Machine-learning estimates, not calculations

According to ML-r2SCAN+rVV10, the Cmc2_1 Cs2Se3 (110)/P2/c GdTaO4 (010) interface has a work of separation of 0.45 J/m².
According to ML-r2SCAN+rVV10, the I4_1/amd Sn (110)/Pnma Nb2C (201) interface has a work of separation of 2.88 J/m².
According to ML-r2SCAN+rVV10, the P6_3/mmc Ti (0001)/I-42m Cu2HgSiTe4 (001) interface (remark: this method failed a lab check: work of separation) has a work of separation of 2.55 J/m².
According to ML-r2SCAN+rVV10, the I4/mmm La2O2Te (103)/Fm-3m GeTe (110) interface has a work of separation of 0.54 J/m².
According to ML-r2SCAN+rVV10, AgMg(110) on CaCO3(10−14) (calcite structure) (remark: this method failed a lab check: a work of adhesion's change between two substrates) has a work of separation of 0.73 J/m².
At the ML-r2SCAN+rVV10 level, the P-6m2 ZrTe (10-11)/P6_3/mmc NbSe2 (0001) interface shows a work of separation of 1.74 J/m².
At the ML-r2SCAN+rVV10 level, the C2/m TaAs2 (10-1)/I-42m Cu2CdSiTe4 (001) interface (remark: this method failed a lab check: work of separation) shows a work of separation of 0.61 J/m².
According to ML-r2SCAN+rVV10, P21/m TaSe3(001) on Pm-3m BaSnO3(110) (remark: this method failed a lab check: work of separation) has a work of separation of 0.93 J/m².
According to ML-r2SCAN+rVV10, the I-4 Ni3P (100)/R-3c LaCuO3 (01-12) interface has a work of separation of 3.14 J/m².
At the ML-r2SCAN+rVV10 level, P63/mmc TaS2(0001) on C2/c BiVO4(110) (remark: this method failed a lab check: work of separation) shows a work of separation of 0.34 J/m².
According to ML-r2SCAN+rVV10, Pt3Sn (111)/Cu2O (111) (cuprite structure) (remark: this method failed a lab check: a work of adhesion's change between two substrates) has a work of separation of 2.27 J/m².
According to ML-r2SCAN+rVV10, Os (0001)/GaN (10−10) (wurtzite structure) (remark: this method failed its lab check) has a work of separation of 2.35 J/m².